At the ML-r2SCAN level, Ag2GaBO4 (P1, no. 1) shows a shear modulus μ of 34 GPa.
According to ML-r2SCAN+rVV10, a-Ta0.39Nb0.38Al0.13Hf0.1Ox (remark: a learned potential made the glass) has a mass density (ρ) of 5.9 g cm⁻³.
At the ML model of a learned potential level, a-S0.7Ge0.16Ta0.14 shows a mass density (ρ) of 3.2 g cm⁻³.
According to ML-r2SCAN, Cu2(AsO4)Cl (P21/m, no. 11) has a formation energy from the elements of -1.0 eV atom⁻¹.
At the ML-r2SCAN+rVV10 level, InBiO3 (P21/c, no. 14) shows a formation energy from the elements of -1.6 eV atom⁻¹.
According to ML-r2SCAN+rVV10, TlBiSe2(0001) surface (R-3m, no. 166) has a valence band maximum below the vacuum level of 4.3 eV.
According to ML-r2SCAN with HSE06 band edges, a Co-on-Sn substitution in Ag2BeSnS4 (I-4, no. 82) (remark: further charges may be stable) has a transition level ε(+1/0) measured from the VBM of 0.4 eV.
According to an ML model of a learned potential, amorphous germanium tantalum yttrium strontium oxynitride (Ge0.53Ta0.33Y0.11Sr0.03O1.04N0.693) has a mass density (ρ) of 5.7 g cm⁻³.
According to ML-r2SCAN+rVV10, InGe2Sb (I-42d, no. 122) has a formation energy from the elements of 0.0 eV atom⁻¹.
At the ML-r2SCAN level, Ti4CoLa (P4/mmm, no. 123) shows a formation energy from the elements of 0.0 eV atom⁻¹.
At the ML-r2SCAN level, Na3ReO5 (P3121, no. 152) shows a directionally averaged lattice thermal conductivity κl at 300 K for a monoisotopic composition (Peierls–Boltzmann equation, r2SCAN) of 1.1 W/(m·K).
At the ML-r2SCAN+rVV10 with HSE06 band edges level, PtCoO2 (01-12) [R-3m] deposited on Ba3P4 (110) [Fdd2] (remark: this method failed a lab check) shows an n-type barrier height of 0.7 eV.
At the ML-r2SCAN+rVV10 level, Mg4Sn4As2P3N3 (I-42m) shows a shear modulus μ of 37 GPa.
At the ML-r2SCAN level, a neutral S vacancy in CuBe2BS4 (Pmc21, no. 26) (sulfur chemical potential at its upper limit) shows an E_form of 3.8 eV.
According to ML-r2SCAN, PbAl2S3(10-12) surface (P-31m, no. 162) has an E_surf of 0.3 J/m².
According to ML-r2SCAN+rVV10, the CuZn (110)/SrO-terminated SrTiO3 (001) (cubic perovskite type) interface (remark: this method failed a lab check) has an interfacial work of separation of 0.8 J/m².